# Output of a DFT surrogate (not calculations)

Task: estimate the ML-r2SCAN+rVV10 result for I41md NbAs(001) on Ccce AuSn4(010).
Answer: contact potential -0.2 eV

Task: estimate the ML-r2SCAN+rVV10 result for a Nb5Se4(110)/Nb3B2(100) junction.
Answer: contact potential 0.1 eV

Task: estimate the ML-r2SCAN+rVV10 result for a TaTe4(100)/CrB(010) junction.
Answer: contact potential 0.6 eV

Task: estimate the ML-r2SCAN+rVV10 result for a Li(110)/SrPd2(100) junction.
Answer: contact potential -0.6 eV

Task: estimate the ML-r2SCAN+rVV10 result for a Ni3P(110)/PaAs(100) junction.
Answer: contact potential 1.6 eV

Q: What does ML-r2SCAN+rVV10 give for P6/mmm FeSn(20-21) on Pnma Co2Si(001)?
A: The contact potential is -0.4 eV.

Q: What does ML-r2SCAN+rVV10 give for a cubic TaN(100)/LaGa2(10-11) junction?
A: The contact potential is -0.6 eV.

Q: What does ML-r2SCAN+rVV10 give for P63/mmc Hf(0001) on P42/mnm MoO2(101)?
A: The contact potential is 1.0 eV.

Task: estimate the ML-r2SCAN+rVV10 result for a ScS(100)/MnAs(10-10) junction.
Answer: contact potential -2.2 eV

Q: What does ML-r2SCAN+rVV10 give for P-6m2 NbN(10-11) on P21212 Pd7Se4(010)?
A: The contact potential is -1.3 eV.

Task: estimate the ML-r2SCAN+rVV10 result for P6222 NbSi2(0001) on P63/mmc PtSb(10-10).
Answer: contact potential -0.5 eV

Task: estimate the ML-r2SCAN+rVV10 result for Fm-3m ThN(100) on Pnma PdGe(101).
Answer: contact potential -2.5 eV